Estimates for ideal, clean interfaces

Calculations on a tetragonal Cr5B3(101)/γ-Ni(110) stack with ML-predicted r2SCAN+rVV10 yield an ideal work of separation of 4.97 J m-2.

Calculations on a cubic Laves phase YRh2(100)/A15 W(110) stack with ML-predicted r2SCAN+rVV10 yield an ideal work of separation of 4.49 J m-2.

Calculations on an orthorhombic ScGe2(010)/cubic LuMg(111) stack with ML-predicted r2SCAN+rVV10 yield an ideal work of separation of 3.11 J m-2.

Calculations on a face-centered cubic Pd(100)/rhombohedral Zr3O(0001) stack with ML-predicted r2SCAN+rVV10 yield an ideal work of separation of 5.56 J m-2.

Calculations on an orthorhombic ZrGe2(010)/rhombohedral KTbS2(10-11) stack with ML-predicted r2SCAN+rVV10 (remark: this method failed a lab check: work of separation) yield an ideal work of separation of 0.98 J m-2.

With ML-predicted r2SCAN+rVV10, we obtain for a film of Ti(0001) on scheelite-structured LiYF4(112) (remark: this method failed a lab check: a work of adhesion's change between two substrates) an ideal work of separation of 1.09 J m-2.

With ML-predicted r2SCAN+rVV10, we obtain for a rhombohedral Ti2O3(01-12)/SiO2(001) [P43212] stack (remark: this method failed a lab check: work of separation) an ideal work of separation of 2.62 J m-2.

Calculations on Pm-3m Pd3Sn(111) on Pm-3m LaB6(111) with ML-predicted r2SCAN+rVV10 yield an ideal work of separation of 2.48 J m-2.

Calculations on a P-Ti3AlC(111)/cubic Mg3NF3(100) stack with ML-predicted r2SCAN+rVV10 (remark: this method failed a lab check: work of separation) yield an ideal work of separation of 1.29 J m-2.

With ML-predicted r2SCAN+rVV10, we obtain for I4/mcm Pt3Ge(101) on P63/mmc TiSe(10-10) an ideal work of separation of 2 J m-2.

With ML-predicted r2SCAN+rVV10, we obtain for a film of Ti(0001) on trigonal boria-structured B2O3(01−11) (remark: this method failed a lab check: a work of adhesion's change between two substrates) an ideal work of separation of 1.38 J m-2.

Calculations on a CsCl-type ErMg(111)/hexagonal C(0001) stack with ML-predicted r2SCAN+rVV10 yield an ideal work of separation of 1.22 J m-2.

Calculations on a high-temperature BaSiO3(001)/wurtzite CuI(10-10) stack with ML-predicted r2SCAN+rVV10 yield an ideal work of separation of 0.24 J m-2.

With ML-predicted r2SCAN+rVV10, we obtain for a rhombohedral Al2O3(0001)/γ-KNO3(11-20) stack an ideal work of separation of 1.04 J m-2.

With ML-predicted r2SCAN+rVV10, we obtain for a hexagonal WN(0001)/trigonal Ag2BaS2(10-11) stack (remark: this method failed a lab check: work of separation) an ideal work of separation of 1.86 J m-2.

Calculations on a cubic CoSi2(110)/cubic ZrRu(110) stack with ML-predicted r2SCAN+rVV10 yield an ideal work of separation of 4.06 J m-2.

With ML-predicted r2SCAN+rVV10, we obtain for a MAX-phase Zr2InN(0001)/tetragonal Sn(100) stack an ideal work of separation of 3.43 J m-2.

With ML-predicted r2SCAN+rVV10, we obtain for a film of K(110) on matlockite-structured LaOBr(001) (remark: this method failed a lab check: a work of adhesion's change between two substrates) an ideal work of separation of 0.35 J m-2.

Calculations on a CaFe2O4-type SrY2O4(001)/tetragonal Sr4As2O(001) stack with ML-predicted r2SCAN+rVV10 yield an ideal work of separation of 0.85 J m-2.

Calculations on a 6H SiC(0001)A/orthorhombic CaH2(001) stack with ML-predicted r2SCAN+rVV10 yield an ideal work of separation of 1.88 J m-2.

With ML-predicted r2SCAN+rVV10, we obtain for Fd-3m SrPd2(110) on Immm Ti3B4(001) an ideal work of separation of 2.95 J m-2.

Calculations on a D019 Ti3Al(10-10)/rhombohedral B13C2(01-15) stack with ML-predicted r2SCAN+rVV10 yield an ideal work of separation of 5.48 J m-2.

With ML-predicted r2SCAN+rVV10, we obtain for Pm-3m KMgF3(100) on P63/mmc MoSe2(0001) an ideal work of separation of 0.37 J m-2.

With ML-predicted r2SCAN+rVV10, we obtain for a film of Pb(111) on scheelite-structured SrMoO4(112) (remark: this method failed a lab check: a work of adhesion's change between two substrates) an ideal work of separation of 0.41 J m-2.

Calculations on P21/c MoO2(10-1) on Fm-3m Ir(111) with ML-predicted r2SCAN+rVV10 yield an ideal work of separation of 2.36 J m-2.

Calculations on a cubic TmAu(110)/β-Li3Sb(100) stack with ML-predicted r2SCAN+rVV10 (remark: this method failed a lab check: work of separation) yield an ideal work of separation of 1.28 J m-2.

With ML-predicted r2SCAN+rVV10, we obtain for a film of Pt(001) on TaN-terminated TaN(0001) (ε-TaN type) (remark: this method has passed no lab check, and failed one on pairs that react) an ideal work of separation of 2.69 J m-2.

With ML-predicted r2SCAN+rVV10, we obtain for Ce(111) on Ni2Si(101) (Co2Si structure) (remark: this method has passed no lab check, and failed one on pairs that react) an ideal work of separation of 3.43 J m-2.

Calculations on an orthorhombic Fe3C(010)/trigonal Ta2C(10-10) stack with ML-predicted r2SCAN+rVV10 yield an ideal work of separation of 5.58 J m-2.

With ML-predicted r2SCAN+rVV10, we obtain for Fm-3m K2PtCl6(100) on Fm-3m SrSe(100) an ideal work of separation of 0.25 J m-2.

Calculations on a face-centered cubic Pd(111)/cubic La(110) stack with ML-predicted r2SCAN+rVV10 yield an ideal work of separation of 3.93 J m-2.

With ML-predicted r2SCAN+rVV10, we obtain for a film of Cd(0001) on monoclinic tungsten trioxide-structured WO3(010) (remark: this method failed a lab check: a work of adhesion's change between two substrates) an ideal work of separation of 0.49 J m-2.